Learned estimates of DFT results for known or invented materials.

LaB₆/Si(001) metal-semiconductor junction, with Ir segregation by ML-r²SCAN with HSE06 band edges (remark: this method failed a lab check) -> n-SBH 0.51 eV
Ti3Pt5 on Ge(111) by ML-r²SCAN with HSE06 band edges (remark: this method failed a lab check) -> n-SBH 0.60 eV
PtSb/diamond(110) metal-semiconductor junction by ML-r²SCAN with HSE06 band edges (remark: this method failed a lab check) -> n-SBH 4.14 eV
Cr₃Ge/Ga₂AsP(001) metal-semiconductor junction by ML-r²SCAN with HSE06 band edges (remark: this method failed a lab check) -> n-SBH 1.08 eV
NbRh₃/H-terminated diamond(110) metal-semiconductor junction by ML-r²SCAN with HSE06 band edges (remark: this method failed a lab check) -> n-SBH 4.75 eV
VRh on c-BN(001) by ML-r²SCAN with HSE06 band edges (remark: this method failed a lab check) -> n-SBH 3.35 eV
LaPt₅/AlP(001) metal-semiconductor junction by ML-r²SCAN with HSE06 band edges (remark: this method failed a lab check) -> n-SBH 0.77 eV
Pt₂Te₃/InAlAs₂(110) metal-semiconductor junction by ML-r²SCAN with HSE06 band edges (remark: this method failed a lab check) -> n-SBH 0.79 eV
ErH₂/Si(001) metal-semiconductor junction, with Pt segregation by ML-r²SCAN with HSE06 band edges (remark: this method failed a lab check; 4f levels left out) -> n-SBH 0.20 eV
Pt₅Ga₃/diamond(111) metal-semiconductor junction by ML-r²SCAN with HSE06 band edges (remark: this method failed a lab check) -> n-SBH 4.36 eV
TaIr₃/CdS(0001̄) metal-semiconductor junction by ML-r²SCAN with HSE06 band edges (remark: this method failed a lab check) -> n-SBH 0.49 eV
ScSn₂/CdS(0001) metal-semiconductor junction by ML-r²SCAN with HSE06 band edges (remark: this method failed a lab check) -> n-SBH -0.31 eV
Zr₃In/InAlP₂(001) metal-semiconductor junction by ML-r²SCAN with HSE06 band edges (remark: this method failed a lab check) -> n-SBH 0.89 eV
MoP/4H-SiC(0001) metal-semiconductor junction by ML-r²SCAN with HSE06 band edges (remark: this method failed a lab check) -> n-SBH 0.89 eV
NbN/SiGe(001) metal-semiconductor junction by ML-r²SCAN with HSE06 band edges (remark: this method failed a lab check) -> n-SBH 0.86 eV
TiNi₂Ga/Ga₂AsP(110) metal-semiconductor junction by ML-r²SCAN with HSE06 band edges (remark: this method failed a lab check) -> n-SBH 0.91 eV